# Estimates from a network trained on simulations for possibly hypothetical materials (not calculations)

ML-r²SCAN run on monoclinic Ge2V2Se7 (P2_1/c, no. 14) finished: predicted electronic band gap = 0.56 eV
ML-r²SCAN run on tetragonal Y4MgGa3 (P4/mmm, no. 123) finished: predicted electronic band gap = 0.00 eV